Rough figures, taken from calculations and perturbed at random

indium gallium zinc oxide in P2/m, no. 10, Sn_{In}-Zn_{Ga} associate, an ordered alloy | approximate DFT-HSE06 | binding energy (positive if they attract) (Sn_In(+1) + Zn_Ga(-1) → Sn_In–Zn_Ga(0)) 0.43 eV
bixbyite In2O3 in Ia-3, Al on In's site next to Mo on In's site | approximate DFT-HSE06 | binding energy (positive if they attract) (Al_In(0) + Mo_In(+2) → Al_In–Mo_In(+2)) 0.11 eV
monoclinic hafnium(IV) oxide, S_{O}-Y_{Hf} associate | approximate DFT-HSE06 (remark: a level of S_O–Y_Hf may be missing) | binding energy (positive if they attract) (S_O(+2) + Y_Hf(-1) → S_O–Y_Hf(+1)) 1.35 eV
monoclinic zirconium(IV) oxide in P21/c, no. 14, Ca_{Zr}-Ta_{Zr} associate | approximate DFT-HSE06 | binding energy (positive if they attract) (Ca_Zr(-2) + Ta_Zr(+1) → Ca_Zr–Ta_Zr(-1)) 0.1 eV
diamond cubic elemental silicon in Fd-3m, no. 227, Pt_{Si}-V_{Si} associate | approximate DFT-HSE06 | binding energy (positive if they attract) (Pt_Si(-1) + v_Si(-1) → Pt_Si–v_Si(-2)) 4.49 eV
bixbyite yttrium sesquioxide, Si_{Y}-V_{O} associate | approximate DFT-HSE06 | binding energy (positive if they attract) (Fermi level at mid-gap) 1.01 eV
hexagonal lanthanum sesquioxide, V_{La}-V_{O} associate | approximate DFT-HSE06 | binding energy (positive if they attract) (v_La(-3) + v_O(+2) → v_La–v_O(-1)) 1.66 eV
α-quartz germanium(IV) oxide, Hf_{Ge}-V_{Ge} associate | approximate DFT-HSE06 (remark: Hf_Ge–v_Ge(-4) may not be converged; v_Ge(-4) may not be converged; v_Ge can rearrange into a lower defect) | binding energy (positive if they attract) (Hf_Ge(0) + v_Ge(-4) → Hf_Ge–v_Ge(-4)) 1.37 eV
α-aluminum(III) oxide in R-3c, no. 167, C_{Al}-Zn_{Al} associate | approximate DFT-HSE06 | binding energy (positive if they attract) (C_Al(+2) + Zn_Al(0) → C_Al–Zn_Al(+2)) 0.64 eV
hexagonal gallium mononitride, Sc_{Ga}-Li_{i} associate | approximate DFT-HSE06 | binding energy (positive if they attract) (between neutral defects) 0.3 eV
zinc-blende GaP in F-43m, Mg on Ga's site next to Si on Ga's site | approximate DFT-HSE06 | binding energy (positive if they attract) (Fermi level at mid-gap) 0.44 eV
hafnium zirconate in Pc, no. 7, Mg_{Hf}-Sr_{Hf} associate, an ordered alloy | approximate DFT-HSE06 | binding energy (positive if they attract) (Fermi level at mid-gap) -0.9 eV
zinc blende ZnSe, Li_{Zn}-H_{i} associate | approximate DFT-HSE06 | binding energy (positive if they attract) (between neutral defects) 2.6 eV
4H-carborundum, B_{Si}-C_{Si} associate | approximate DFT-HSE06 | binding energy (positive if they attract) (Fermi level at the conduction band's bottom) 0.14 eV
c-boron nitride, C_{N}-V_{N} associate | approximate DFT-HSE06 (remark: C_N–v_N can rearrange into a lower defect; v_N can rearrange into a lower defect) | binding energy (positive if they attract) (between neutral defects) 4.93 eV
alpha-quartz silicon(IV) oxide, C_{O}-Cu_{i} associate | approximate DFT-HSE06 | binding energy (positive if they attract) (C_O(-2) + Cu_i(+1) → C_O–Cu_i(-1)) 3.49 eV
β-gallium sesquioxide, Cl_{O}-N_{O} associate | approximate DFT-HSE06 (remark: Cl_O–N_O(+4) may not be converged) | binding energy (positive if they attract) (Cl_O(+1) + N_O(+3) → Cl_O–N_O(+4)) -1.54 eV
ZB gallium monoarsenide, Te_{As}-V_{As} associate | approximate DFT-HSE06 (remark: Te_As–v_As can rearrange into a lower defect; v_As can rearrange into a lower defect) | binding energy (positive if they attract) (Fermi level at the valence band's top) 0.14 eV
zincite (zinc monoxide), Ga_{Zn}-Mg_{Zn} associate | approximate DFT-HSE06 | binding energy (positive if they attract) (Fermi level at the conduction band's bottom) -0.3 eV
β-trisilicon tetranitride, C_{Si}-Ti_{Si} associate | approximate DFT-HSE06 | binding energy (positive if they attract) (between neutral defects) 0.03 eV
tetragonal SrTiO3 in I4/mcm, Al on Ti's site next to Sc on Ti's site | approximate DFT-HSE06 (remark: sensitive to the host's soft mode; the perfect host can distort, which the reference lacks; the host may rearrange around Al_Ti–Sc_Ti(0)) | binding energy (positive if they attract) (Al_Ti(+1) + Sc_Ti(-1) → Al_Ti–Sc_Ti(0)) 0.49 eV